Output of a DFT surrogate for real and hypothetical materials (not first-principles results):

We ran ML-r2SCAN meta-GGA on Sn2OsNiNb2 (#122) and found that its energy of the next conduction band above the lowest one is 0.00 eV. When Zn3SiGe2F18 (#225) is calculated with ML-r2SCAN meta-GGA, the energy of the next conduction band above the lowest one is 2.56 eV. We ran ML-r2SCAN+rVV10 on Ta2ZrO7 (#15) and found that its energy of the next conduction band above the lowest one is 0.09 eV. We ran ML-r2SCAN meta-GGA on CdNa2SiO4 (#82) and found that its energy of the next conduction band above the lowest one is 4.39 eV. When Sn2ZrMg2Se8 (#19) is calculated with ML-r2SCAN meta-GGA, the energy of the next conduction band above the lowest one is 0.04 eV. We ran ML-r2SCAN+rVV10 on C4HBr2NS2 (P21/c) and found that its energy of the next conduction band above the lowest one is 0.00 eV. When VCuK2Te4 (#70) is calculated with ML-r2SCAN+rVV10, the energy of the next conduction band above the lowest one is 0.00 eV. When BaLuSbO (Pmc21) is calculated with ML-r2SCAN+rVV10, the energy of the next conduction band above the lowest one is 0.49 eV. We ran ML-r2SCAN meta-GGA on LaCaPS (#160) and found that its energy of the next conduction band above the lowest one is 2.32 eV. When CaLiP (#62) is calculated with ML-r2SCAN meta-GGA, the energy of the next conduction band above the lowest one is 0.12 eV. We ran ML-r2SCAN+rVV10 on KCaAsI6 (P312) and found that its energy of the next conduction band above the lowest one is 0.11 eV. We ran ML-r2SCAN+rVV10 on Cd2Sr2As2O (#194) and found that its energy of the next conduction band above the lowest one is 0.40 eV.